crystal & symmetry & system & functional & remark & result \\
\hline
orthorhombic SrCoB$_{4}$ & Pbam & (6 0 1) slab & ML-r2SCAN meta-GGA & - & vacuum work function 3.21 eV \\
orthorhombic Y$_{2}$S$_{4}$Zn$_{5}$ & Fmmm & - & ML-r2SCAN meta-GGA & - & ΔE$_{f}$ -1.07 eV atom⁻¹ \\
tetragonal In$_{2}$ScIr$_{3}$Sb$_{4}$ & P$\bar{4}$m2 & - & ML-r2SCAN meta-GGA & - & ΔE$_{f}$ -0.40 eV atom⁻¹ \\
orthorhombic O$_{11}$H$_{7}$Cl$_{2}$TaS & Cmcm & - & ML-r²SCAN+rVV10 & - & compression modulus 26.2 GPa \\
tetragonal LaSc$_{4}$Cu$_{3}$Sn$_{5}$Ir & P4/mmm & - & ML-r2SCAN meta-GGA & - & ΔE$_{f}$ -0.64 eV atom⁻¹ \\
cubic ScIr & Pm$\bar{3}$m & (1 1 0) slab & ML-RPBE & - & ΔE$_{ads}$(CO) at the RPBE level -1.96 eV \\
Hf3Tl on amorphous HfO2 & - & - & ML-r2SCAN meta-GGA & a learned potential made the glass; this method failed a lab check & effective work function 3.51 eV \\
orthorhombic Ti$_{11}$NbZn$_{3}$Ga$_{6}$ & Immm & - & ML-r2SCAN meta-GGA & - & bare plasma frequency ω$_{pl}$ 1.95 eV \\
cubic AgAuIn & F$\bar{4}$3m & (2 1 0) slab & ML-r²SCAN+rVV10 & - & vacuum work function 4.40 eV \\
crystalline SbYC2 on amorphous Al2O3 with 4.5 O/nm² between them & - & - & ML-r2SCAN meta-GGA & a learned potential made the glass; this method failed a lab check & effective work function 3.91 eV \\
Ti$_{3}$Ir–c-BN(001) interface & - & - & ML-r²SCAN with HSE06 band edges & this method failed a lab check & n-type barrier height 3.38 eV \\
Mo3Bi on amorphous HfO2 & - & - & ML-r2SCAN meta-GGA & a learned potential made the glass & rigid work of separation 0.52 J/m² \\